# Values estimated by a neural network for possibly hypothetical materials

| compound | theory | remark | ε(0) |
|---|---|---|---|
| (B$_2$O$_3$)$_{0.408}$(HfO$_2$)$_{0.394}$(SiO$_2$)$_{0.197}$ glass | ML-r2SCAN | a learned potential made the glass | 6.91 |
| amorphous Zr61Cu39 oxide | ML-r2SCAN | a learned potential made the glass | 21.4 |
| amorphous Hf40W32S28 | ML-r2SCAN | a learned potential made the glass | 18.3 |
| amorphous Ta78Ba7Ti8W7 oxide | ML-r2SCAN | a learned potential made the glass | 18.9 |